Machine-learning estimates, not calculations

According to ML-predicted r2SCAN+rVV10, a film of NiMnSb(110) on ZnTe(110) (remark: this method failed a lab check: work of separation) has a work of separation of 1.4 J/m2.

According to ML-predicted r2SCAN+rVV10, a film of YGe(010) on Bi2O2S(110) (remark: this method failed a lab check: work of separation) has a work of separation of 2.1 J/m2.